Compound & Symmetry & Case & Method & Remark & Result \\
\hline
V3S5 & P-1 & paired V-on-S and S-on-V antisites, charge: 0 & ML-r²SCAN+rVV10 & - & swap energy ΔE_swap for two nearby atoms 5.10 eV \\
Al0.45Sc0.27Si0.18Ta0.1Ox glass & - & - & ML-r²SCAN & a learned potential made the glass & energy of formation -3.22 eV atom⁻¹ \\